Q: What does ML-r²SCAN give for rhombohedral hafnium zirconium carbide (Hf$_6$Zr$_2$C) (#160)?
A: The formation enthalpy is -0.21 eV/atom.

Task: estimate the ML-r²SCAN result for non-crystalline Al$_{0.37}$Sn$_{0.25}$In$_{0.19}$Ga$_{0.19}$O$_{1.625}$ (remark: a learned potential made the glass).
Answer: static dielectric constant 12.2

Q: What does ML-r²SCAN give for the (331) face of cubic lithium indium aluminum sulfide (LiIn$_4$AlS$_8$) (#216)?
A: The IP is 6.00 eV.

Task: estimate the ML-r²SCAN result for InGa2FeO6 (C2/c).
Answer: electronic part of the relative permittivity at the r²SCAN level 4.44

Q: What does ML-r²SCAN give for amorphous zinc tungsten germanium silicon oxide (W/(Zn+W+Ge+Si) = 0.23, Ge/(Zn+W+Ge+Si) = 0.13, Si/(Zn+W+Ge+Si) = 0.04) (remark: a learned potential made the glass)?
A: The static dielectric constant is 11.5.

Task: estimate the ML-r2SCAN+rVV10 with HSE06 band edges result for the RuP$_2$(010)/InI(111) heterojunction, coincidence cell 2.
Answer: barrier height for holes going from RuP$_2$ to InI -0.63 eV

Q: What does ML-r2SCAN+U and HSE06 give for orthorhombic copper chromium hafnium selenide (CuCrHfSe$_4$) (#74)?
A: The electronic contribution to the dielectric constant is 10.3.

Task: estimate the ML-r²SCAN result for the N-terminated diamond(100)–YPt$_2$ interface.
Answer: interfacial energy per unit area (γ$_{int}$) 2.89 J m-2

Q: What does ML-r2SCAN+D3 give for non-crystalline As$_{0.34}$Se$_{0.39}$S$_{0.27}$ (remark: a learned potential made the glass)?
A: The estimated bandgap energy with band tails omitted is 1.83 eV.

Q: What does ML-r2SCAN+rVV10 give for an Ir(110) contact to 1L-ZrS$_2$?
A: The work of separation without relaxation is 2.36 J m-2.

Q: What does ML-r²SCAN give for an isolated S solute atom in fcc platinum?
A: The enthalpy of solution from the pure element is 1.76 eV.

Q: What does ML-r2SCAN+rVV10 give for Mo(111) on top of cubic CdS(100), coincidence cell 2 (remark: this method failed a lab check)?
A: The work of separation W$_{sep}$ is 2.82 J m-2.

Task: estimate the ML-r2SCAN+rVV10 result for monolayer Bi2Se3 on Cd(10-10).
Answer: work of separation without relaxation 0.45 J m-2

Q: What does ML-r2SCAN+rVV10 with HSE06 band edges give for the Au(111)/Ba$_2$ZrO$_4$(001) interface, coincidence cell 2 (remark: this method failed a lab check)?
A: The n-SBH is 2.84 eV.

Q: What does ML-r2SCAN+rVV10 give for the (100) surface of Nb3Te (Pm-3n)?
A: The surface energy per unit area is 2.12 J m-2.

Task: estimate the ML-r²SCAN result for monoclinic potassium plutonium oxide (K$_5$PuO$_6$) (#12).
Answer: shear modulus 24.1 GPa